Calculated results with some random noise added

formula & case & method & result \\
\hline
germanium & S atom occupying a Ge site & approximate HSE06 & thermodynamic +2/+1 level above the valence band -0.14 eV \\
silicon & Sn_Si-Li_i pair & approximate HSE06 & binding energy (Fermi level at the valence band's top) 0.38 eV \\